Approximate values: calculated results with some random noise added.

With the approximate PBE0 functional, the (7−/8−) CTL above the VBM for a complex of a W dopant on a Hf site and a missing Zr atom in monoclinic ordered Hf0.5Zr0.5O2 (#7, an ordered alloy) (remark: some electrons of W_Hf–v_Zr(-7) may be the host's own; W_Hf–v_Zr(-7) may not be converged; some electrons of W_Hf–v_Zr(-8) may be the host's own; W_Hf–v_Zr(-8) may not be converged; the host may rearrange around W_Hf–v_Zr(-8); a level of W_Hf–v_Zr may be missing) works out to about 6.12 eV.
The table lists the approximate HSE06 (8+/6+) CTL below the CBM for a complex of a C dopant on an O site and a C dopant on an O site in m-ZrO2 (remark: C_O–C_O(+8) has rearranged away from the named sites; C_O–C_O(+8) may not be converged; C_O–C_O(+6) may not be converged; a level of C_O–C_O may be missing) as 3.83 eV.
At the approximate PBE0 level, the association energy (isolated defects minus complex) for Zr_Al^{-} + Zr_Al^{-} → (Zr_Al–Zr_Al)^{2-} for a complex of a Zr dopant on an Al site and a Zr dopant on an Al site in alpha-Al2O3 (#167) is 1.85 eV.
[approximate r²SCAN] The E_rel (substitutional, Ge atomic layer 2, main interface site = 0) for Mg substituting for Ge or Si at the interface of Ge grown on Si0.25Ge0.75(001) (1.59×10¹⁴ per cm²) (remark: the alloy is an ordered stand-in) is 0.0 eV.
The approximate r²SCAN number for the migration barrier ΔE_m in all three dimensions (upper limit) of N hopping between interstitial positions in rhombohedral YOF (#166, rhombohedral, charge state -3) (remark: In r2SCAN a form with the displaced host atom further from the guest, or the host further rearranged, lies up to 0.5 eV below the lowest compact form; In r2SCAN the search met a form with two or more host atoms on other elements' sites, 1.3 eV under the path's top) is about 3.0 eV.
When an interfacial Fe impurity occupying the Al, Ga or In site in the In0.5Al0.5As-on-In0.5Ga0.5As(001) heterostructure (1.44×10¹⁴ per cm²) is treated with approximate r²SCAN, the segregation energy from bulk In0.5Al0.5As is -0.03 eV.
Estimated association energy (isolated defects minus complex) for neutral pair from neutral constituents for interstitial C next to interstitial N in diamond cubic Si (Fd-3m) (approximate HSE06): about 3.94 eV.
The conduction band offset (Zn0.625Cd0.375Se0.6875Te0.3125 relative to Zn0.25Cd0.75Se) obtained with approximate HSE06 + SOC for the Zn0.25Cd0.75Se–Zn0.625Cd0.375Se0.6875Te0.3125 heterointerface grown on Hg0.1875Mg0.8125Se(001) is about 0.29 eV.
The approximate r2SCAN with HSE06 band edges data give the p-type Schottky barrier for PdGe in contact with ZnO (000-1) (remark: this method failed its lab check) as about 2.2 eV.
Our approximate PBE0 estimate of the association energy (isolated defects minus complex) for F_O^{+} + N_O^{2+} → (F_O–N_O)^{3+} for a complex of a F dopant on an O site and a N dopant on an O site in alpha-quartz GeO2 (remark: the host may rearrange around F_O–N_O(+3); F_O–N_O(+3) may not be converged; the host may rearrange around N_O(+2)) is -0.3 eV.
With the approximate r²SCAN functional, the migration barrier ΔE_m in all three dimensions (upper limit) for the Al–vacancy pair moving on the La sublattice in trigonal lanthanum oxide La2O3 (#164, hexagonal, charge state -3) (remark: The lowest form's or the saddle's largest moves, in the smaller cell and then in HSE06, add up to over 0.8 Å, so HSE06's value is less sure) works out to 2.5 eV.
We report the approximate HSE06 migration barrier for 3D percolation for Ti hopping between interstitial positions in gallium arsenide GaAs (charge state +1, unpaired electrons: 3) as 1.3 eV.
The short answer is that the approximate r²SCAN impurity energy on the gallium sublattice in the fifth atomic plane of GaN, referenced to the principal interfacial site for Zn in place of Ga or In at the interface of In0.25Ga0.75N on GaN(0001) (2.85×10¹⁴ per cm²) is about 0.04 eV.
For the change in electron barrier height (ΔΦ_B,n) of C for Si in the film (site 2, with 4 Ti and 4 Si as neighbours) at a contact of amorphous Ti0.50Si0.50 on Si, sample 3, approximate r2SCAN (Ansatz, unrelaxed) yields 0.08 eV.
The approximate r2SCAN+rVV10 data give the work of adhesion W_adh for rigid separation for 1L-MoSi2N4 in contact with Hf (0001) as about 0.66 J/m^2.
